Properties predicted by machine learning for materials that may not exist (not simulated directly)

1. crystalline Nb3Ir on amorphous ZrO2: ML-DFT (r2SCAN) (remark: a learned potential made the glass) ideal work of separation with unrelaxed surfaces 3.56 J m⁻²